{"formula": "Ge6O8Se", "sg": "R-3", "xc": "ML-DFT-HSE06", "predicted band-gap energy [eV]": 3.20}
{"formula": "orthorhombic Cd5Mg4P6O24", "sg": "Fddd", "xc": "ML-DFT-HSE06", "predicted band-gap energy [eV]": 4.99}
{"formula": "monoclinic Mn2MoF7", "sg": "P21", "xc": "ML-GW (G0W0@HSE06)", "predicted band-gap energy [eV]": 6.35}
{"formula": "rhombohedral KRuBr6", "sg": "R-3m", "xc": "ML-DFT-HSE06", "predicted band-gap energy [eV]": 0.93}